Neural-network predictions for possibly hypothetical materials (not calculations):

La6CuW2O13Cl5 (P-1) by ML-r²SCAN => distance to the next conduction band 0.09 eV
Tl2SbAs2S7 (C2/c) by ML-r2SCAN+rVV10 => distance to the next conduction band 0.01 eV
LiAgB3NO4 (P-42_1c) by ML-r²SCAN => distance to the next conduction band 0.83 eV
Ag5SbTe4 (Cmc2_1) by ML-r²SCAN => distance to the next conduction band 0.20 eV
Li3LaSb2O6 (P-3m1) by ML-r²SCAN => distance to the next conduction band 1.38 eV
LiRhO2 (R-3m) by ML-r²SCAN => distance to the next conduction band 0.80 eV
Nb3Se8Cl4 (P-1) by ML-r2SCAN+rVV10 => distance to the next conduction band 0.31 eV
LaBi3O4Br4 (I-42m) by ML-r2SCAN+rVV10 => distance to the next conduction band 1.11 eV
Sr2Cd2O2TeS (P3m1) by ML-r2SCAN+rVV10 => distance to the next conduction band 1.31 eV
TiBiNpO6 (P4_2nm) by ML-r²SCAN => distance to the next conduction band 0.03 eV
Ba3LuRh9O18 (P6_3/m) by ML-r²SCAN => distance to the next conduction band 0.02 eV
dicopper sulfide (P4_32_12) by ML-r²SCAN => distance to the next conduction band 0.69 eV
Tl2ThS3 (C2/c) by ML-r²SCAN => distance to the next conduction band 0.06 eV
Li2PtBr6 (P-31m) by ML-r2SCAN+rVV10 => distance to the next conduction band 0.01 eV
monoclinic yttrium oxide hydroxide by ML-r²SCAN => distance to the next conduction band 0.87 eV
Sr16SnGe15O48 (Fm-3m) by ML-r²SCAN => distance to the next conduction band 3.14 eV
Ca2Zn2SbAsF2 (P-1) by ML-r²SCAN => distance to the next conduction band 0.54 eV
MgBiBO4 (P21/m) by ML-r²SCAN => distance to the next conduction band 0.57 eV
Fr2K3CeIn6I15 (P21/c) by ML-r2SCAN+rVV10 => distance to the next conduction band 0.03 eV
KGaXeBrF3 (P-1) by ML-r2SCAN+rVV10 => distance to the next conduction band 1.61 eV
PrNb3S3O6 (C222_1) by ML-r²SCAN => distance to the next conduction band 0.07 eV
TiFeRuSi (F-43m) by ML-r²SCAN => distance to the next conduction band 0.04 eV
PbS2O5 (P21/c) by ML-r²SCAN => distance to the next conduction band 0.02 eV
C10H15AuFOP (P-1) by ML-r2SCAN+rVV10 => distance to the next conduction band 0.15 eV
Rb2Zn2Be2Si3O11 (Imma) by ML-r²SCAN => distance to the next conduction band 1.41 eV
K4GdIn3GeO10 (R-3) by ML-r²SCAN => distance to the next conduction band 2.44 eV
CsSbO3 (R-3) by ML-r2SCAN+rVV10 => distance to the next conduction band 2.29 eV
C17H15NO4 (P1) by ML-r2SCAN+rVV10 => distance to the next conduction band 0.24 eV
Cs2MgBi2 (Ibam) by ML-r2SCAN+rVV10 => distance to the next conduction band 0.23 eV
C11H9F2Al3O2 (P21) by ML-r2SCAN+rVV10 => distance to the next conduction band 0.02 eV
NaGaGeO4 (Pbcm) by ML-r²SCAN => distance to the next conduction band 1.55 eV
ordered Sr2.25Ca0.75AgH7 (C2) by ML-r²SCAN => distance to the next conduction band 0.18 eV